Estimates, from a fitted model

For each compound: ML-estimated bulk modulus [GPa]; ML-estimated melting point [K]; ML-estimated atomic volume [Å³ per atom]; ML-estimated Debye temperature θ_D [K]
Ir3YSi2 is 219, 2300, 15.7, 390
Ir6YbGe4 [P-6m2, no. 187] is 219, 1900, 15.4, 260
CsCSSb is 15.5, 730, 32, 130
ClOZr is 40.7, 1400, 18.0, 290
Cu3Te2Au is 61, 1100, 20, 180
GdGa12Co4 is 108, 1200, 15.7, 360
PbS2O4 is 28.3, 740, 15.5, 230
Mg0.53Mn0.47Cr2O4 is 198, 2300, 10.6, 600
RhCo4 is 191, 1700, 11.8, 420
BiHoS [P4/nmm, no. 129] is 67, 1600, 25, 190
MgLi2Si [Pmmn, no. 59] is 39.8, 1200, 17.2, 560
HgAsO3 is 66, 940, 15.2, 230
Ti3Si0.35Ge0.65C2 is 176, 2500, 12.2, 730
LaH3C3O6 is 41.7, 730, 10.6, 350
GeCuTe3 is 33.9, 810, 28, 180
CuMg2SbO6 is 153, 1700, 10.5, 560
Ni2Ta2Er is 148, 1700, 17.0, 250
V5Ir3 is 261, 2100, 13.9, 390
Zr0.97Sc0.03O1.9091 is 183, 2700, 11.4, 590
TaCo0.7968Mn0.1992 is 238, 1900, 14.4, 320
La0.25Sm0.75Cd0.6Sb2 is 63, 1400, 28, 220
SnWS4 is 38.3, 1100, 21, 220
MoLiNaO4 is 50, 1000, 13.1, 410
Ta3CuN is 245, 2100, 14.0, 320